{"compound": "orthorhombic CdSe2O5", "space_group": "#60", "system": "at 300 K", "method": "ML-r²SCAN", "phonon thermal diffusivity Dph [mm²/s]": 0.57}
{"compound": "tetragonal Pr16Ge8Se5S35", "space_group": "#139", "system": "at 300 K", "method": "ML-r²SCAN", "phonon thermal diffusivity Dph [mm²/s]": 0.57}